orthorhombic magnesium zinc nitride (MgZnN₂) (Pca2₁, No. 29); ML-DFT-HSE06; predicted band gap 2.37 eV